Properties predicted by machine learning for materials that may not exist (not first-principles results)

Crystal	Method	Interface dipole [eV]
yttrium tantalate (010) on top of copper indium diselenide (110), lattice match 2	ML-r2SCAN+rVV10	-0.33
niobium phosphide (001) on top of AlInAs₂(100) [zincblende (110)]	ML-r2SCAN+rVV10	-0.50